Estimates, from a fitted model

# ML-estimated bandgap [eV]; ML-estimated ΔH_f [eV per atom]
Ca0.4Eu0.6Pd3S4: 0.55 -0.91
BaGaS4Sc: 2.98 -1.85
Ba0.6Mg0.4Ga2O4: 4.77 -2.56
Mg3Sb1.79Bi0.21: 0.57 -0.48
Ag1.3Cu1.7PS4: 2.41 -0.35
PbLaO2I: 3.31 -2.35
CdRh2S4: 1.31 -0.61
MnRu0.92C0.08O4: 0.44 -1.50
BaNb2P2Se11: 1.40 -0.70
Ba0.42Ca1.58BeMoO6: 2.99 -2.87
MgWO3.68S0.32: 3.52 -2.46
Ga1.8Ti0.2O3: 4.54 -2.34
K2NaAlI6: 3.71 -1.34
P4/nmm BaNdOSb: 1.10 -2.26
AgCuS3Sb: 1.21 -0.24
Ag2AlGaTe4: 1.69 -0.38
MnNNaO3: 2.78 -1.22
As3Bi6EuO28P4: 3.58 -1.98
AgS3SbZn: 1.91 -0.47
Ba0.1ClHHg0.9O4: 4.72 -0.48
Mo0.04W0.96S2: 2.07 -0.90
La1.6Nd0.4Ir2O7: 0.16 -2.28
Rb2PtI5.82Br0.18O18: 2.46 -0.60
LiSi3: 0.86 -0.08